Output of a DFT surrogate for known or invented materials

Sn<sub>1−x</sub>Ge<sub>x</sub> (x = 0.375)/Si<sub>0.6875</sub>Ge<sub>0.1875</sub>Sn<sub>0.125</sub>, coherently strained to (110)-oriented GaAs was studied in ML-HSE06 with spin–orbit coupling (remark: this method failed a lab check), where its conduction band discontinuity ΔE<sub>c</sub> (positive if higher in Si<sub>0.6875</sub>Ge<sub>0.1875</sub>Sn<sub>0.125</sub>) equals 0.19 eV.